# Output of a DFT surrogate for real and hypothetical materials

Task: estimate the ML-r²SCAN result for CoRhPtSi (space group Pmm2).
Answer: interband ε2 (1.25 eV) 30.5

Task: estimate the ML-r²SCAN result for Nb3Ag5 (space group P4/nmm, #129).
Answer: interband ε2 (1.25 eV) 38.2

Task: estimate the ML-r²SCAN result for In2Ga3RuRh (space group Cm).
Answer: interband ε2 (1.25 eV) 24.1

Task: estimate the ML-r²SCAN result for ScHf5Zn6 (space group Immm, #71).
Answer: interband ε2 (1.25 eV) 24.2

Q: What does ML-r²SCAN+rVV10 give for Sr2BiS3 (space group Immm, #71)?
A: The interband ε2 (1.25 eV) is 0.154.

Q: What does ML-r²SCAN give for LaInAg (space group P-62m, #189)?
A: The interband ε2 (1.25 eV) is 34.6.

Task: estimate the ML-r²SCAN result for Al2Pt2Rh (space group P4/mbm, #127).
Answer: interband ε2 (1.25 eV) 28.7

Task: estimate the ML-r²SCAN result for CuAg8 (space group C2/m).
Answer: interband ε2 (1.25 eV) 0.91

Q: What does ML-r²SCAN give for Mg3Ta8AlCu2Au5 (space group P-4m2, #115)?
A: The interband ε2 (1.25 eV) is 33.0.

Q: What does ML-r²SCAN give for Ni2Pt3 (space group I4/mmm, #139)?
A: The interband ε2 (1.25 eV) is 37.2.

Q: What does ML-r²SCAN give for Pd2Pt5Cu (space group I4/mmm)?
A: The interband ε2 (1.25 eV) is 48.4.

Q: What does ML-r²SCAN give for Y8InBiRh4 (space group P-43m, #215)?
A: The interband ε2 (1.25 eV) is 21.9.